Surrogate-model predictions

When Au(100) [Fm-3m]/InSe(0001) [P6_3/mmc] is calculated with estimated r2SCAN+rVV10 (remark: this method failed a lab check: work of separation), the W_sep is 0.61 J/m². When CoGe(001) [C2/m]/Ba2PbO4(001) [I4/mmm] is calculated with estimated r2SCAN+rVV10 (remark: this method failed a lab check: work of separation), the W_sep is 1.76 J/m². When WB(001) [I4_1/amd]/Pt2Ge(10-10) [P-62m] is calculated with estimated r2SCAN+rVV10, the W_sep is 3.58 J/m². We ran estimated r2SCAN+rVV10 on YNiSb(110) [F-43m]/AgGaTe2(101) [I-42d] and found that its W_sep is 1.34 J/m². We ran estimated r2SCAN+rVV10 on InP(100) [F-43m]/CdSe(110) [F-43m] and found that its W_sep is 0.67 J/m². We ran estimated r2SCAN+rVV10 on Ta4AlC3(0001) [P6_3/mmc]/K(111) [Im-3m] and found that its W_sep is 1.01 J/m². We ran estimated r2SCAN+rVV10 on Pt3Ge(211) [I4/mcm]/Ta3AlC2(0001) [P6_3/mmc] and found that its W_sep is 4.99 J/m². We ran estimated r2SCAN+rVV10 on Co2B(101) [I4/mcm]/V3Ge(110) [Pm-3n] and found that its W_sep is 5.67 J/m². When Zr(10-11) [P6_3/mmc]/Ag2F(01-11) [P-3m1] is calculated with estimated r2SCAN+rVV10, the W_sep is 3.44 J/m². When MoSi2(110) [I4/mmm]/Cu2SiSe3(010) [Cc] is calculated with estimated r2SCAN+rVV10 (remark: this method failed a lab check: work of separation), the W_sep is 1.48 J/m². When the Y(0001)/LiTaO3(10−10) interface is calculated with estimated r2SCAN+rVV10 (remark: this method failed a lab check: a work of adhesion's change between two substrates), the W_sep is 2.07 J/m². We ran estimated r2SCAN+rVV10 on NbB2(0001) [P6/mmm]/NbAs(101) [I4_1md] and found that its W_sep is 4.25 J/m². When MoO2(100) [P4_2/mnm]/NbTe2(20-1) [C2/m] is calculated with estimated r2SCAN+rVV10, the W_sep is 0.3 J/m². When NbC(100) [Fm-3m]/PaAs2(001) [P4/nmm] is calculated with estimated r2SCAN+rVV10, the W_sep is 1.11 J/m². When P63/mmc Ti3SiC2(0001) on I-42d AgGaSe2(103) is calculated with estimated r2SCAN+rVV10 (remark: this method failed a lab check: work of separation), the W_sep is 3.31 J/m². When Fm-3m Cu(100) on C2/c SnNb2O6(100) is calculated with estimated r2SCAN+rVV10 (remark: this method failed a lab check: work of separation), the W_sep is 0.88 J/m². When ZrSe3(001) [P2_1/m]/GdGaO3(110) [Pnma] is calculated with estimated r2SCAN+rVV10, the W_sep is 0.57 J/m². When Pt3Si(11-1) [C2/m]/ZrS2(0001) [P-3m1] is calculated with estimated r2SCAN+rVV10 (remark: this method failed a lab check: work of separation), the W_sep is 0.91 J/m². When P-31c Ti3O(0001) on Fm-3m Cu(110) is calculated with estimated r2SCAN+rVV10, the W_sep is 4.1 J/m². We ran estimated r2SCAN+rVV10 on LaMg2(110) [Fd-3m]/Zn2SnO4(010) [Imma] [spinel (110)] (remark: this method failed a lab check: work of separation) and found that its W_sep is 4.5 J/m². When WN(10-10) [P-6m2]/CuI(10-10) [P6_3mc] is calculated with estimated r2SCAN+rVV10 (remark: this method failed a lab check: work of separation), the W_sep is 0.69 J/m². When the Li(110)/BaSO4(100) interface is calculated with estimated r2SCAN+rVV10 (remark: this method failed a lab check: a work of adhesion's change between two substrates), the W_sep is 0.96 J/m². When Cu3Al(001) [Pmmn]/AlN(10-10) [P6_3mc] is calculated with estimated r2SCAN+rVV10 (remark: this method failed a lab check: work of separation), the W_sep is 2.26 J/m². When CaSO4(001) [Cmcm]/Nb2O5(001) [C2/c] is calculated with estimated r2SCAN+rVV10, the W_sep is 0.56 J/m².